Predictions of a model fitted to DFT for possibly hypothetical materials (not simulated directly).

TaO2(110)/ε-GaSe(0001) interface by ML-r2SCAN+rVV10 with HSE06 band edges (remark: this method failed a lab check) → electron barrier 0.49 eV
Ta3B2(100)/Li3As(0001) interface by ML-r2SCAN+rVV10 with HSE06 band edges (remark: this method failed a lab check) → electron barrier -0.14 eV
Pnnm Pd2B(110) on I-4 ZnAl2Te4(100) by ML-r2SCAN+rVV10 with HSE06 band edges (remark: this method failed a lab check) → electron barrier 1.38 eV
Ti5Si4(101)/SnO2(100) interface, lattice match 2 by ML-r2SCAN+rVV10 with HSE06 band edges (remark: this method failed a lab check) → electron barrier -0.55 eV
ScGe(001)/SiS2(100) interface by ML-r2SCAN+rVV10 with HSE06 band edges (remark: this method failed a lab check) → electron barrier 0.55 eV
P63/mmc Ti3AlC2(0001) on P63mc BeO(10-10) by ML-r2SCAN+rVV10 with HSE06 band edges (remark: this method failed a lab check) → electron barrier 4.46 eV
Mg(0001)/Ba2TiO4(010) interface by ML-r2SCAN+rVV10 with HSE06 band edges (remark: this method failed a lab check) → electron barrier 2.09 eV
TaSb2(20-1)/SiC(110) (F-43m) interface by ML-r2SCAN+rVV10 with HSE06 band edges (remark: this method failed a lab check) → electron barrier 0.45 eV